Sm4O4Se3 (Amm2, No. 38); ML-DFT-r2SCAN; highest longitudinal piezoelectric constant e: 1.12 C m⁻²
Cu2BeSiSe4 (I-42m, No. 121); ML-DFT-r2SCAN; highest longitudinal piezoelectric constant e: 0.10 C m⁻²
CaHgTe2O7 (Ama2, No. 40); ML-r²SCAN and HSE06; highest longitudinal piezoelectric constant e: 0.47 C m⁻²
SnGeVO6 (P4_2nm, No. 102); ML-r²SCAN+U and HSE06; highest longitudinal piezoelectric constant e: 0.33 C m⁻²
Hg3SbTe4I (P6_3mc, No. 186); ML-r²SCAN+rVV10 and r²SCAN; highest longitudinal piezoelectric constant e: 0.20 C m⁻²
C5H8LiNO4 (P1, No. 1); ML-r²SCAN+rVV10 and r²SCAN; highest longitudinal piezoelectric constant e: 0.22 C m⁻²
MnAl2TeS3 (P1, No. 1); ML-r²SCAN and HSE06; highest longitudinal piezoelectric constant e: 0.22 C m⁻²
Ra2WO3F4 (Cc); ML-DFT-r2SCAN; highest longitudinal piezoelectric constant e: 0.57 C m⁻²
Ca2CdP2 (Cmc2_1, No. 36); ML-r²SCAN+rVV10 and r²SCAN; highest longitudinal piezoelectric constant e: 0.72 C m⁻²
Ag4MgGe2S7 (Cc, No. 9); ML-DFT-r2SCAN; highest longitudinal piezoelectric constant e: 0.39 C m⁻²
KCN7 (P2_12_12_1, No. 19); ML-DFT-r2SCAN; highest longitudinal piezoelectric constant e: 0.05 C m⁻²
Y3VIn2O10 (Cm, No. 8); ML-DFT-r2SCAN; highest longitudinal piezoelectric constant e: 0.94 C m⁻²
K2Ag2HfTe4 (C222, No. 21); ML-r²SCAN+rVV10 and r²SCAN; highest longitudinal piezoelectric constant e: 0.08 C m⁻²
EuSnSbO6 (Pc, No. 7); ML-DFT-r2SCAN; highest longitudinal piezoelectric constant e: 0.42 C m⁻²
Ca6AsP3 (R3, No. 146); ML-r²SCAN+rVV10 and r²SCAN; highest longitudinal piezoelectric constant e: 0.17 C m⁻²
Li2B10Br10 (P6_422, No. 181); ML-DFT-r2SCAN; highest longitudinal piezoelectric constant e: 0.03 C m⁻²